Surrogate-model predictions for possibly hypothetical materials.

With ML-r²SCAN+D3, we obtain for amorphous Al–B–Se–S (8 at.% Al, 16 at.% B, 28 at.% Se and 48 at.% S) (remark: a learned potential made the glass) a predicted bandgap energy with band tails omitted of 1.9 eV.
Calculations on amorphous Sb–Se–S (10 at.% Sb, 19 at.% Se and 71 at.% S) with ML-HSE06 (remark: a learned potential made the glass) yield a predicted bandgap energy with band tails omitted of 2.4 eV.
Calculations on amorphous As75Pd25 oxide with ML-r2SCAN (remark: a learned potential made the glass) yield a predicted Eg including tail states of 2.5 eV.
With ML-r²SCAN+D3, we obtain for amorphous As9Si10Se63S18 (remark: a learned potential made the glass) a predicted bandgap energy with band tails omitted of 1.9 eV.
With ML-r2SCAN, we obtain for amorphous As91Ti9 oxide (remark: a learned potential made the glass) a predicted Eg including tail states of 3.2 eV.
Calculations on amorphous Si62Y38 oxynitride with 21% N with ML-r2SCAN (remark: a learned potential made the glass) yield a predicted Eg including tail states of 3.8 eV.
Calculations on amorphous Si–Se (5 at.% Si and 95 at.% Se) with ML-HSE06 (remark: a learned potential made the glass) yield a predicted bandgap energy with band tails omitted of 2.3 eV.
With ML-r2SCAN, we obtain for amorphous Y42Ga40Sc18 oxide (remark: a learned potential made the glass) a predicted Eg including tail states of 3.8 eV.
With ML-r²SCAN+D3, we obtain for amorphous Ga–Ge–Sb–Se (11 at.% Ga, 20 at.% Ge, 12 at.% Sb and 57 at.% Se) (remark: a learned potential made the glass) a predicted bandgap energy with band tails omitted of 1.6 eV.
With ML-r2SCAN, we obtain for amorphous AlTaON (23 at.% Al, 12.9 at.% Ta, 59 at.% O and 5.1 at.% N) (remark: a learned potential made the glass) a predicted Eg including tail states of 3.3 eV.
Calculations on amorphous SiSrMgLaON (13.1 at.% Si, 11.7 at.% Sr, 11.3 at.% Mg, 9 at.% La, 38.9 at.% O and 15.9 at.% N) with ML-HSE06 (remark: a learned potential made the glass) yield a predicted Eg including tail states of 3.4 eV.
Calculations on amorphous Ga–Ge–Sb–Se (9 at.% Ga, 14 at.% Ge, 10 at.% Sb and 67 at.% Se) with ML-r²SCAN+D3 (remark: a learned potential made the glass) yield a predicted bandgap energy with band tails omitted of 1.6 eV.